Ta$_{2}$Ba$_{2}$O$_{7}$ (space group Cmcm, no. 63), F in an interstitial position (F$_\text{i}$) by an ML model of the study of a defect (r²SCAN, against HSE06's band edges) (remark: further charges may be stable) -> mid-gap defect formation energy in the most favourable chemical-potential limit 1.32 eV
Nb3C2 (space group P-3m1), (01-17) surface by ML-DFT (r2SCAN) -> ΔE_H* (r2SCAN) -1.30 eV
non-crystalline tellurium aluminum bismuth barium oxide (Te$_{0.42}$Al$_{0.31}$Bi$_{0.18}$Ba$_{0.09}$O$_{1.665}$) by ML-r²SCAN+rVV10 (remark: a learned potential made the glass) -> ΔE$_{form}$ -1.92 eV per atom
stannite CdCu$_{2}$GeTe$_{4}$, H in an interstitial position (H$_\text{i}$) by ML-hybrid DFT (HSE06) (remark: further charges may be stable) -> (+/0) charge transition level above the VBM 0.59 eV
Bi4Ge3O12 (space group I-43d), Cl on O's site, in the growth that favours it most by ML-r²SCAN with HSE06 band edges (remark: further charges may be stable) -> defect formation energy at mid-gap 1.63 eV
CuZn(110) on KCl(001) (rock salt structure) by ML-r²SCAN+rVV10 (remark: this method failed a lab check) -> interfacial cleavage energy 0.29 J m⁻²
MnMgGe$_{2}$O$_{6}$ (space group Pca2$_{1}$, no. 29) by ML-r²SCAN+U -> CBM effective mass 0.37 m0
CaSr$_{8}$BaSi$_{4}$S$_{8}$ (space group P2$_{1}$/m, no. 11), neutral vacancy on the S sublattice (V$_\text{S}$), sulfur-rich environment by ML-DFT (r2SCAN) -> energy of formation 5.13 eV
Bi$_{2}$ZnSr$_{2}$ (space group Cmc2$_{1}$, no. 36), Al in an interstitial position (Al$_\text{i}$) by an ML model of the study of a defect (r²SCAN+rVV10, against HSE06's band edges) (remark: further charges may be stable) -> mid-gap defect formation energy in the most favourable chemical-potential limit 1.75 eV
tellurium(IV) oxide (space group Pmc2$_{1}$, no. 26), (100) surface, from the bulk band edges by ML-hybrid DFT (HSE06) -> valence band maximum below the vacuum level 6.62 eV
AgErB$_{4}$ (space group Pbam, no. 55), neutral vacancy on the Er sublattice (V$_\text{Er}$), erbium-rich environment by ML-DFT (r2SCAN) -> energy of formation 4.62 eV
magnesium orthostannate (space group Cmmm, no. 65), Mg-site Al (Al$_\text{Mg}$) by ML-hybrid DFT (HSE06) (remark: further charges may be stable) -> (+/0) charge transition level above the VBM 4.42 eV
SnTiO$_{4}$ (space group I4$_{1}$md, no. 109), Ti-site Cr (Cr$_\text{Ti}$) by ML-r²SCAN with HSE06 band edges (remark: further charges may be stable) -> acceptor ionization energy (0/−) 1.70 eV
Sc$_{2}$O$_{2}$Se (space group P-3m1, no. 164), temperature: 300 by ML-DFT (r2SCAN) -> average lattice thermal conductivity κ$_{L}$ at 300 K without isotope scattering (Boltzmann transport equation, r2SCAN) 13.1 W/m-K
PtDyGe (space group Cmce, no. 64) by ML-DFT (r2SCAN) -> plasma frequency ω$_{p}$ 3.32 eV
SnGeOsPbS$_{4}$ (space group P-1, no. 2) by ML-DFT (r2SCAN) -> effective hole mass 0.82 m0
NbC/GaN(0001) interface by ML-r²SCAN with HSE06 band edges (remark: this method failed a lab check) -> electron Schottky barrier 1.14 eV
CsI$_{7}$ (space group Cmcm, no. 63), (111) surface by ML-r²SCAN+rVV10 -> valence band maximum below the vacuum level 5.94 eV
non-crystalline tellurium aluminum titanium tantalum oxide (Te$_{0.74}$Al$_{0.16}$Ti$_{0.07}$Ta$_{0.03}$O$_{1.935}$) by ML-r²SCAN+rVV10 (remark: a learned potential made the glass) -> mass density (ρ) 5.20 g/cm³
Hf$_{5}$Rb$_{4}$O$_{12}$ (space group P-3m1, no. 164) by ML-DFT (r2SCAN) -> high-frequency dielectric constant ε$_{∞}$ 3.72
P6$_{3}$/mmc NbSe$_{2}$(0001)/I4$_{1}$/amd NbBO$_{4}$(110) contact by ML-r²SCAN+rVV10 with HSE06 band edges (remark: this method failed a lab check) -> electron Schottky barrier 1.04 eV
a-Al$_{2}$O$_{3}$ with a crystalline CuIr metal gate by ML-DFT (r2SCAN) (remark: a learned potential made the glass) -> work of adhesion W$_{ad}$ for rigid separation 1.21 J m⁻²
Al$_{11}$Sc$_{12}$InN$_{24}$ (space group Pm, no. 6), (111) surface by ML-DFT (r2SCAN) -> surface energy γ 1.78 J m⁻²
Mg8Al8O7N8S (space group P1) by ML-hybrid DFT (HSE06) -> estimated band-gap energy 4.26 eV